Approximate values from a learned model for real and hypothetical materials (not calculations):

At the ML-r2SCAN+rVV10 with HSE06 band edges level, P-3m1 HfS2(0001) on P63/mmc K3As(0001), fit 2 shows a conduction band offset ΔEc (positive if lower in K3As) of -0.09 eV.